Estimated by a model fitted to DFT

When a Cu–Nb defect pair (Cu_i–Nb_Hf) in m-hafnium dioxide is calculated with surrogate HSE06 (remark: shallow levels aren't counted), the (0/2−) charge transition level below the CBM is 0.56 eV.